Task: estimate the ML-r2SCAN+rVV10 result for cubic ZnSe(111)A grown on antifluorite K2Te(111) (remark: this method failed a lab check).
Answer: work of separation 0.50 J/m²

Q: What does ML-r2SCAN on a learned potential's paths give for O vacancy (V_O) diffusion in SrBi7O9 [P4/mmm] (path: the easiest)?
A: The migration barrier is 0.72 eV.

Q: What does ML-HSE06 hybrid DFT give for Li2GeSnS4(010) [Pmn21] (from the bulk band edges)?
A: The ionization energy is 5.86 eV.

Q: What does ML-DD-RSH-CAM give for a Sn antisite on the Ba site in BaSnO3 [P1] (remark: further charges may be stable)?
A: The transition level above valence band (+1/0) is 2.87 eV.

Task: estimate the ML-r2SCAN+rVV10 result for Rb2GdAcSe4 [P2/m].
Answer: hole mass 1.02 m_e

Task: estimate the ML-HSE06+D3 result for AuAsSe [P21/c].
Answer: energy of formation -0.08 eV/atom

Task: estimate the ML-r2SCAN meta-GGA result for Zr2GeO6 [P21/c] (remark: without LO-TO splitting).
Answer: top optical phonon 804 cm-1

Q: What does ML-HSE06 hybrid DFT give for a Si vacancy in K3SiF7 [P4/mbm] (remark: further charges may be stable)?
A: The transition level above valence band (+1/0) is 1.71 eV.

Q: What does ML-r2SCAN meta-GGA give for BP(001) with a Zr5Si3 overlayer?
A: The interface energy is 0.95 J/m².

Task: estimate the ML-r2SCAN+rVV10 result for L12 ThRh3(100) grown on anti-Ruddlesden-Popper Ca4P2O(001) (remark: this method failed a lab check).
Answer: work of separation 2.54 J/m²

Q: What does ML-r2SCAN meta-GGA give for Ba2SiP2(100) [P21/c] (from the bulk band edges)?
A: The ionization energy is 2.58 eV.

Task: estimate the ML-r2SCAN with HSE06 band edges result for 3C-SiC(110) with a BaSi overlayer (remark: this method failed a lab check).
Answer: electron barrier 0.53 eV